At the ML-r2SCAN with HSE06's shift level, amorphous Si60La20Ti12Al8 oxide (remark: a learned potential made the glass; this method failed a lab check) shows a predicted Tauc gap of 4.7 eV.

At the ML-r2SCAN with HSE06's shift level, amorphous zirconium lanthanum titanium oxide (La/(Zr+La+Ti) = 0.31, Ti/(Zr+La+Ti) = 0.1) (remark: a learned potential made the glass; this method failed a lab check) shows a predicted Tauc gap of 4.7 eV.

At the ML-r2SCAN with HSE06's shift level, amorphous hafnium barium aluminum oxide (Ba/(Hf+Ba+Al) = 0.23, Al/(Hf+Ba+Al) = 0.15) (remark: a learned potential made the glass; this method failed a lab check) shows a predicted Tauc gap of 5.5 eV.

At the ML-r2SCAN with HSE06's shift level, amorphous hafnium titanium aluminum oxide (Hf0.82Ti0.11Al0.07O1.965) (remark: a learned potential made the glass; this method failed a lab check) shows a predicted Tauc gap of 4.4 eV.

At the ML-r2SCAN with HSE06's shift level, amorphous aluminum boron lanthanum oxide (Al0.69B0.24La0.07O1.5) (remark: a learned potential made the glass; this method failed a lab check) shows a predicted Tauc gap of 6.5 eV.

At the ML-r2SCAN with HSE06's shift level, amorphous La49Zr26Hf20Ti5 oxide (remark: a learned potential made the glass; this method failed a lab check) shows a predicted Tauc gap of 4.9 eV.

At the ML-r2SCAN with HSE06's shift level, amorphous boron barium oxide (B0.83Ba0.17O1.415) (remark: a learned potential made the glass; this method failed a lab check) shows a predicted Tauc gap of 6.9 eV.

At the ML-r2SCAN with HSE06's shift level, amorphous Ti-Ge-Se (42 at.% Ge and 15 at.% Se, balance Ti) (remark: a learned potential made the glass; this method failed a lab check) shows a predicted Tauc gap of 2.2 eV.

At the ML-r2SCAN with HSE06's shift level, amorphous aluminum silicon zirconium oxide (Si/(Al+Si+Zr) = 0.37, Zr/(Al+Si+Zr) = 0.24) (remark: a learned potential made the glass; this method failed a lab check) shows a predicted Tauc gap of 5.7 eV.

According to ML-r2SCAN with HSE06's shift, amorphous Sb-Te-Sn-Ge (28 at.% Te, 17 at.% Sn and 8 at.% Ge, balance Sb) (remark: a learned potential made the glass; this method failed a lab check) has a predicted Tauc gap of 0.3 eV.

At the ML-r2SCAN with HSE06's shift level, amorphous W54Si18Zn16In12 oxide (remark: a learned potential made the glass; this method failed a lab check) shows a predicted Tauc gap of 4.3 eV.

According to ML-r2SCAN with HSE06's shift, amorphous SiAlZrON (32.2 at.% Si, 6 at.% Al, 2 at.% Zr, 24.5 at.% O and 35.3 at.% N) (remark: a learned potential made the glass; this method failed a lab check) has a predicted Tauc gap of 4.0 eV.

At the ML-r2SCAN with HSE06's shift level, amorphous zirconium yttrium hafnium oxide (Y/(Zr+Y+Hf) = 0.3, Hf/(Zr+Y+Hf) = 0.22) (remark: a learned potential made the glass; this method failed a lab check) shows a predicted Tauc gap of 5.2 eV.

At the ML-r2SCAN with HSE06's shift level, amorphous Hf70Al15Sc15 oxide (remark: a learned potential made the glass; this method failed a lab check) shows a predicted Tauc gap of 5.5 eV.

According to ML-r2SCAN with HSE06's shift, amorphous SiSrLaON (27.4 at.% Si, 9.3 at.% Sr, 5.5 at.% La, 28.9 at.% O and 28.9 at.% N) (remark: a learned potential made the glass; this method failed a lab check) has a predicted Tauc gap of 4.5 eV.

According to ML-r2SCAN with HSE06's shift, amorphous Sn63Ga18Sb13Zr6 oxide (remark: a learned potential made the glass; this method failed a lab check) has a predicted Tauc gap of 2.6 eV.

At the ML-r2SCAN with HSE06's shift level, amorphous Hf57Al18Sr16K9 oxide (remark: a learned potential made the glass; this method failed a lab check) shows a predicted Tauc gap of 5.6 eV.

At the ML-r2SCAN with HSE06's shift level, amorphous InBPON (27.8 at.% In, 9.5 at.% B, 2.4 at.% P, 56.6 at.% O and 3.6 at.% N) (remark: a learned potential made the glass; this method failed a lab check) shows a predicted Tauc gap of 2.8 eV.

At the ML-r2SCAN with HSE06's shift level, amorphous hafnium titanium aluminum oxide (Hf0.8Ti0.11Al0.09O1.955) (remark: a learned potential made the glass; this method failed a lab check) shows a predicted Tauc gap of 4.4 eV.

According to ML-r2SCAN with HSE06's shift, amorphous Co88Ti12 oxide (remark: a learned potential made the glass; this method failed a lab check) has a predicted Tauc gap of 3.7 eV.

According to ML-r2SCAN with HSE06's shift, amorphous zirconium tantalum lead titanium oxide (Ta/(Zr+Ta+Pb+Ti) = 0.24, Pb/(Zr+Ta+Pb+Ti) = 0.24, Ti/(Zr+Ta+Pb+Ti) = 0.12) (remark: a learned potential made the glass; this method failed a lab check) has a predicted Tauc gap of 4.0 eV.

According to ML-r2SCAN with HSE06's shift, amorphous As17Ge8S75 (remark: a learned potential made the glass; this method failed a lab check) has a predicted Tauc gap of 2.3 eV.

At the ML-r2SCAN with HSE06's shift level, amorphous Si73Zr20Y7 oxide (remark: a learned potential made the glass; this method failed a lab check) shows a predicted Tauc gap of 6.0 eV.

At the ML-r2SCAN with HSE06's shift level, amorphous silicon boron magnesium aluminum oxide (B/(Si+B+Mg+Al) = 0.29, Mg/(Si+B+Mg+Al) = 0.23, Al/(Si+B+Mg+Al) = 0.08) (remark: a learned potential made the glass; this method failed a lab check) shows a predicted Tauc gap of 6.7 eV.

According to ML-r2SCAN with HSE06's shift, amorphous Se-P-Ge (37 at.% P and 5 at.% Ge, balance Se) (remark: a learned potential made the glass; this method failed a lab check) has a predicted Tauc gap of 1.7 eV.

According to ML-r2SCAN with HSE06's shift, amorphous Hf-Se-Sb-As (20 at.% Se, 18 at.% Sb and 15 at.% As, balance Hf) (remark: a learned potential made the glass; this method failed a lab check) has a predicted Tauc gap of 2.1 eV.

According to ML-r2SCAN with HSE06's shift, amorphous TiSiON (24.5 at.% Ti, 13.8 at.% Si, 32.1 at.% O and 29.6 at.% N) (remark: a learned potential made the glass; this method failed a lab check) has a predicted Tauc gap of 3.2 eV.

According to ML-r2SCAN with HSE06's shift, amorphous hafnium zirconium strontium calcium oxide (Zr/(Hf+Zr+Sr+Ca) = 0.29, Sr/(Hf+Zr+Sr+Ca) = 0.19, Ca/(Hf+Zr+Sr+Ca) = 0.13) (remark: a learned potential made the glass; this method failed a lab check) has a predicted Tauc gap of 5.4 eV.

At the ML-r2SCAN with HSE06's shift level, amorphous As-S-Se-Sb (22 at.% S, 20 at.% Se and 17 at.% Sb, balance As) (remark: a learned potential made the glass; this method failed a lab check) shows a predicted Tauc gap of 1.3 eV.

According to ML-r2SCAN with HSE06's shift, amorphous Sb-Te-Ge-Se (21 at.% Te, 13 at.% Ge and 10 at.% Se, balance Sb) (remark: a learned potential made the glass; this method failed a lab check) has a predicted Tauc gap of 0.3 eV.

At the ML-r2SCAN with HSE06's shift level, amorphous SiBON (35.8 at.% Si, 5.3 at.% B, 17.7 at.% O and 41.2 at.% N) (remark: a learned potential made the glass; this method failed a lab check) shows a predicted Tauc gap of 4.7 eV.

According to ML-r2SCAN with HSE06's shift, amorphous SiYON (25.8 at.% Si, 13.9 at.% Y, 36.2 at.% O and 24.1 at.% N) (remark: a learned potential made the glass; this method failed a lab check) has a predicted Tauc gap of 4.7 eV.